Estimated by a model fitted to DFT

Crystal	Case	Theory	Neutral complex dissociation energy [eV]
monoclinic HfO2	Ba in place of one Hf atom next to an extra, interstitial C atom	estimated HSE06	4.68